Calculated results with some random noise added

Within approximate HSE06, La on Hf's site next to N on O's site in monoclinic HfO2 (P21/c) (remark: the host may rearrange around La_Hf–N_O(+3)) is found to have a binding energy (positive if they attract) (La_Hf(-1) + N_O(+4) → La_Hf–N_O(+3)) of 1.1 eV. Al at the Sn position complexed with Al at the Sn position (Al<sub>Sn</sub>–Al<sub>Sn</sub>) in rutile SnO<sub>2</sub> (P4<sub>2</sub>/mnm) was studied in approximate HSE06, where its transition level above valence band (-1/-2) equals 1.42 eV. Within approximate r2SCAN, Au<sub>i</sub> diffusion in bulk 2H-MoS<sub>2</sub> (charge state +1) (remark: r2SCAN's barrier changed by -0.11 eV from the smaller supercell to the larger, so it may not be converged in the cell's size) is found to have a migration barrier (within the (0 0 1) plane) of 0.19 eV. Within approximate r2SCAN, Si migration by the vacancy mechanism in Mo (Im-3m) (bcc, on Mo's site, paired with a vacancy of Mo) is found to have a migration barrier (in all three dimensions) of 1.09 eV. S at the O position complexed with Hf at the Ga position (S<sub>O</sub>–Hf<sub>Ga</sub>) in β-Ga<sub>2</sub>O<sub>3</sub> was studied in approximate HSE06, where its binding energy (positive if they attract) (Hf_Ga(+1) + S_O(0) → Hf_Ga–S_O(+1)) equals -0.72 eV. Within approximate HSE06, Si at the B position complexed with Si at the B position (Si<sub>B</sub>–Si<sub>B</sub>) in h-BN (P6<sub>3</sub>/mmc) is found to have a binding energy (positive if they attract) (Si_B(0) + Si_B(+1) → Si_B–Si_B(+1)) of 0.31 eV. P at the Si position complexed with Al at the Si position (P<sub>Si</sub>–Al<sub>Si</sub>) in 4H-SiC was studied in approximate HSE06, where its binding energy (positive if they attract) (between neutral defects) equals 3.51 eV. Within approximate HSE06, an Al vacancy complexed with Ge at the Al position (V<sub>Al</sub>–Ge<sub>Al</sub>) in alpha-Al<sub>2</sub>O<sub>3</sub> (remark: Ge_Al–v_Al can rearrange into a lower defect; v_Al can rearrange into a lower defect) is found to have a binding energy (positive if they attract) (Ge_Al(+1) + v_Al(-1) → Ge_Al–v_Al(0)) of 1.36 eV. Within approximate HSE06, an interstitial F atom complexed with a substitutional Sb dopant (F<sub>i</sub>–Sb<sub>Si</sub>) in diamond cubic Si (Fd-3m) is found to have a binding energy (positive if they attract) (Sb_Si(+1) + F_i(+1) → Sb_Si–F_i(+2)) of -0.36 eV. Within approximate HSE06, a native N interstitial complexed with Si at the Al position (N<sub>i</sub>–Si<sub>Al</sub>) in 2H-AlN is found to have a binding energy (positive if they attract) (between neutral defects) of 3.81 eV. Within approximate HSE06, Mn on Ga's site next to a vacancy of N in wurtzite GaN (P63mc) is found to have a binding energy (positive if they attract) (Fermi level at mid-gap) of 1.42 eV. An interstitial H atom complexed with an O vacancy (H<sub>i</sub>–V<sub>O</sub>) in rutile GeO<sub>2</sub> (P4<sub>2</sub>/mnm) was studied in approximate HSE06 (remark: the atom fills the vacancy), where its binding energy (positive if they attract) (v_O(0) + H_i(+1) → v_O–H_i(+1)) equals 1.49 eV. A Ge vacancy (V<sub>Ge</sub>) in zincblende Si<sub>0.5</sub>Ge<sub>0.5</sub> (F-43m) (ordered arrangement of the alloy atoms) was studied in approximate HSE06 (remark: v_Ge(-1) can rearrange into a lower defect; v_Ge(-2) can rearrange into a lower defect), where its transition level above valence band (-1/-2) equals 0.49 eV. F on O's site next to a vacancy of O in cubic Sc2O3 (Ia-3) was studied in approximate HSE06, where its binding energy (positive if they attract) (between neutral defects) equals 0.55 eV. An interstitial F atom complexed with Mg at the Si position (F<sub>i</sub>–Mg<sub>Si</sub>) in α-quartz SiO<sub>2</sub> (P3<sub>2</sub>21) was studied in approximate HSE06 (remark: Mg_Si–F_i(+1) can rearrange into a lower defect; the host may rearrange around Mg_Si–F_i(+1); Mg_Si–F_i(0) can rearrange into a lower defect; Mg_Si–F_i can rearrange into a lower defect), where its transition level above valence band (+1/0) equals 1.68 eV. Within approximate HSE06, a P vacancy complexed with N at the P position (V<sub>P</sub>–N<sub>P</sub>) in zincblende InP is found to have a transition level below conduction band (+1/-1) of -0.31 eV. Within approximate HSE06, Mg<sub>i</sub> diffusion in orthorhombic YF<sub>3</sub> (charge state +2) is found to have a migration barrier (along [0 1 0]) of 1.75 eV. Within approximate r2SCAN, Pd<sub>i</sub> diffusion in zircon-type HfSiO<sub>4</sub> (charge state 0) is found to have a migration barrier (along [0 0 1]) of 0.41 eV. Zr at the In position complexed with Sn at the In position (Zr<sub>In</sub>–Sn<sub>In</sub>) in bixbyite In<sub>2</sub>O<sub>3</sub> was studied in approximate HSE06, where its binding energy (positive if they attract) (Fermi level at the host's own trapped hole's level) equals -0.3 eV. Ge migration by the interstitial mechanism in CdTe (F-43m) (zinc-blende, charge +2) was studied in approximate r2SCAN, where its migration barrier (in all three dimensions) equals 0.83 eV. Ti on Zr's site next to a vacancy of Zr in monoclinic ZrO2 (P21/c) was studied in approximate HSE06 (remark: the host may rearrange around Ti_Zr–v_Zr(0); Ti_Zr–v_Zr can rearrange into a lower defect; the host may rearrange around v_Zr(0); v_Zr can rearrange into a lower defect), where its binding energy (positive if they attract) (between neutral defects) equals 0.82 eV. Ga on Hf's site next to La on Hf's site in HfZrO4 (Pc) (an ordered alloy) was studied in approximate HSE06, where its binding energy (positive if they attract) (Ga_Hf(-1) + La_Hf(-1) → Ga_Hf–La_Hf(-2)) equals -0.06 eV. Sn<sub>i</sub> diffusion in ordered crystalline InGaZnO<sub>4</sub> (charge state +4) was studied in approximate r2SCAN (remark: In r2SCAN a form with the displaced host atom further from the guest, or the host further rearranged, lies up to 0.9 eV below the lowest compact form), where its migration barrier (along [0 1 0]) equals 1.95 eV. Within approximate HSE06, Si at the Y position complexed with F at the O position (Si<sub>Y</sub>–F<sub>O</sub>) in bixbyite Y<sub>2</sub>O<sub>3</sub> (remark: some electrons of Si_Y(-2) may be the host's own) is found to have a binding energy (positive if they attract) (Fermi level at the conduction band's bottom) of 1 eV.